| Formula | Space group | Functional | Result |
|---|---|---|---|
| Hf<sub>3</sub>N<sub>4</sub>Br | P4mm | ML-DFT (r2SCAN) | bulk modulus B 111 GPa |
| TlAgRe<sub>2</sub>O<sub>8</sub> | C2/m | ML-hybrid DFT (HSE06) | estimated bandgap 4.1 eV |